formula; symmetry; theory; estimated min. direct gap [eV]
In2ScAlO6; R3; ML-HSE06; 4.45
Na9BiSb2SeS2; R-3; ML-HSE06; 1.49
natrochalcite-type Cu2RbH3S2O10; -; ML-r2SCAN; 1.47
Zn2Fe3Ni11Sb3Pb6O31; I4mm; ML-r²SCAN+U; 1.57
LaBaKF6; P-6; ML-PBE0; 9.44
C9H9Br3O6; P-1; ML-r²SCAN+rVV10; 3.73
Ga4AgP3Se2; C2; ML-r²SCAN+rVV10; 1.09
GaBi2CoO6; Amm2; ML-HSE06; 3.03